Properties predicted by machine learning for possibly hypothetical materials (not first-principles results)

cubic Rb2PtCl6(111) with a CrB-type TaB(111) overlayer
functional: ML-r2SCAN+rVV10 with HSE06 band edges
remark: this method failed a lab check
n-type Schottky barrier: 0.55 eV

ZrLaN2 (10-14) surface (R-3m, no. 166)
functional: ML-RPBE
ΔE_C (RPBE): 3.26 eV

Rb3BP2 (010) surface (C2/c, no. 15)
functional: ML-r2SCAN+rVV10
ionization potential (IP): 2.65 eV

MnRh3Cu (P4/mmm)
functional: ML-r²SCAN
ΔHf: -0.10 eV/atom

melt-quenched amorphous SiO2-ZnO-GeO2-WO3 (molar ratio 36:36:16:12)
functional: ML-r2SCAN+rVV10
remark: a learned potential made the glass
ρ: 4.16 g/cm3

Ga3Zn7 (P-1, no. 2)
functional: ML-r²SCAN
predicted VBM–CBM gap: 0.00 eV

CdCaPH (10-10) surface (P63mc, no. 186)
functional: ML-r²SCAN
ionization potential (IP): 4.28 eV

Au3Bi4 (R-3m, no. 166)
functional: ML-r²SCAN
shear modulus: 15.3 GPa

Fm-3m Rh(100) on P4/nmm BiOCl(001)
functional: ML-r2SCAN+rVV10 with HSE06 band edges
remark: this method failed a lab check
n-type Schottky barrier: -0.17 eV

TlNa2KCl6 (R3, no. 146)
functional: ML-r2SCAN+rVV10
predicted VBM–CBM gap: 2.93 eV

amorphous Fe58P22W11Co9
functional: ML-r²SCAN
remark: a learned potential made the glass; the modulus is about 15% above a fully relaxed glass's
Young's modulus: 157 GPa

amorphous As82La18 oxynitride with 40% N
functional: ML-r²SCAN
remark: a learned potential made the glass
formation energy: -1.51 eV/atom

Co6AsLa2 (Amm2, no. 38)
functional: ML-r²SCAN
predicted VBM–CBM gap: 0.00 eV

melt-quenched amorphous ZrO2-La2O3-Nb2O5 (molar ratio 64.9:31.8:3.4)
functional: ML-r2SCAN+rVV10
remark: a learned potential made the glass
ρ: 5.83 g/cm3

W14Na5O44 (P-1, no. 2)
functional: ML-r2SCAN+U
bulk modulus B: 85 GPa

Ti3IrSe3 (P21/m)
functional: ML-r²SCAN
predicted VBM–CBM gap: 0.00 eV